Properties predicted by machine learning (not simulated directly):

## c-BN, O at the N position (O_N)
ML-DD-RSH-CAM results
remark: further charges may be stable
transition level above valence band (0/-1): 6.58 eV

## tetragonal SnO₂ (P4₂/mnm), In at the Sn position (In_Sn)
ML-PBE0 results
remark: further charges may be stable
transition level above valence band (0/-1): 0.98 eV

## MgF2 (P42/mnm), O on F's site
ML-DD-RSH-CAM results
remark: further charges may be stable
transition level above valence band (0/-1): 8.17 eV

## monoclinic GeNiSe₃ (C2/m), La at the Ni position (La_Ni)
ML-r²SCAN+rVV10 with HSE06 band edges results
remark: further charges may be stable
transition level above valence band (0/-1): 1.31 eV

## Ga2AsP (R3m), N on P's site
ML-hybrid DFT (HSE06) results
remark: further charges may be stable
transition level above valence band (0/-1): 1.71 eV

## monoclinic Ga₄TeSe₃ (Cm), vacancy on the Te sublattice (V_Te)
ML-hybrid DFT (HSE06) results
remark: further charges may be stable
transition level above valence band (0/-1): 0.98 eV

## Ba2CaTe3 (P-3m1), C on Te's site
ML-r²SCAN+rVV10 with HSE06 band edges results
remark: further charges may be stable
transition level above valence band (0/-1): 1.45 eV

## triclinic Nb₂Se₉ (P1̄), F at the Se position (F_Se)
ML-hybrid DFT (HSE06) results
remark: further charges may be stable
transition level above valence band (0/-1): 0.61 eV

## trigonal Cu₂BaGeS₄ (P3₁21), H at the S position (H_S)
ML-DD-RSH-CAM results
remark: further charges may be stable
transition level above valence band (0/-1): 1.74 eV

## orthorhombic MoSr₃N₄ (Pmn2₁), vacancy on the N sublattice (V_N)
ML-r²SCAN with HSE06 band edges results
remark: further charges may be stable
transition level above valence band (0/-1): 2.88 eV

## orthorhombic Y₂Ge₃N₆ (Fdd2), Mg at the Y position (Mg_Y)
ML-hybrid DFT (HSE06) results
remark: further charges may be stable
transition level above valence band (0/-1): 0.69 eV

## GaAl3O6 (R-3), N on O's site
ML-r²SCAN with HSE06 band edges results
remark: further charges may be stable
transition level above valence band (0/-1): 2.76 eV